Machine-learning estimates, not calculations

At the estimated r²SCAN+rVV10 level, Pm-3m LaPb3(110) on Pmc21 ScAlN2(010) [wurtzite (10-10)] (remark: this method failed a lab check: work of separation) shows an ideal work of separation (W_sep) of 1.64 J/m^2.